# Neural-network predictions for real and hypothetical materials

TaSr2N3 [C2/c, #15] was studied in ML-r²SCAN, where its polaron mass for holes equals 4.9 m_e.